Surrogate-model predictions

1. 4H-SiC, nearest-neighbour pair of one K atom in an interstitial position and Y substituting for Si: ML-estimated HSE06 binding energy (positive if they attract) (Fermi level at mid-gap) 0.76 eV
2. monoclinic HfO2 [P21/c], In occupying one Hf site directly beside the Hf monovacancy: ML-HSE06 binding energy of the complex formed via In_Hf(-1) + v_Hf(0) → In_Hf–v_Hf(-1) 0.23 eV